Estimates from a network trained on simulations (not calculations).

- ScCo7Mo8Pd8 (Cmcm, orthorhombic): ML-r2SCAN meta-GGA Drude plasma energy ħΩ_p 2.5 eV
- MnPt2Zn8 (Immm, orthorhombic): ML-r2SCAN meta-GGA Drude plasma energy ħΩ_p 4.2 eV
- Hf2ZrSiC2 (Pnma, orthorhombic): ML-r2SCAN meta-GGA Drude plasma energy ħΩ_p 3.7 eV
- Hf2Ge3As4Pd5 (Fmmm): ML-r2SCAN meta-GGA Drude plasma energy ħΩ_p 3.2 eV